1. SrMg2As2 [P-3m1], (10-12) surface, from the bulk band edges: ML-r2SCAN ionization energy 4.07 eV
2. SrSnO$_3$–KNbTe$_3$ heterointerface, coherently strained to (001)-oriented BiScO$_3$: an ML model of a dielectric-dependent hybrid with spin–orbit coupling (remark: this method failed a lab check) hole barrier from the first layer into the second -0.96 eV
3. TiLaGe(11$\bar{2}$0) surface [P$\bar{6}$2m, no. 189]: ML-r2SCAN surface energy 1.10 J/m2
4. Al$_3$Be/SiO$_2$: ML-r2SCAN (remark: a learned potential made the glass; this method failed a lab check) effective work function 3.84 eV
5. BaSiN$_2$ [Cmce, no. 64], C substituting for N: ML-r2SCAN with HSE06 band edges (remark: further charges may be stable) transition level above valence band (0/-1) 1.49 eV
6. Pd$_3$CoGa$_4$Sr$_4$ [P$\bar{6}$2m, no. 189]: ML-r2SCAN plasma frequency 2.86 eV
7. CoReNb(001) surface [Pmma, no. 51]: ML-r2SCAN surface energy 2.80 J/m2
8. AlNiTm [P$\bar{6}$2m, no. 189], neutral Tm-site vacancy, Tm-rich chemical potentials: ML-r2SCAN defect formation energy 3.50 eV